# A fitted model's guesses for materials that may not exist

When Ba2Ag2Ni (Immm) is calculated with ML-DFT-r2SCAN, the bulk modulus of elasticity is 33 GPa.

When Ba2Pd2Si (Fdd2) is calculated with ML-DFT-r2SCAN, the lowest free-carrier plasma energy is 0.51 eV.

When H in an interstitial position in Hf3TiO8 (P-1) is calculated with ML-DFT-HSE06 (remark: further charges may be stable), the transition level ε(0/-) measured down from the CBM is 0.38 eV.

We ran ML-r2SCAN+rVV10 shifted to the HSE06 gap on C2F3O3PPb (R-3) and found that its optical absorption coefficient for vertical transitions at a wavelength of 589 nm is 0.0 per μm.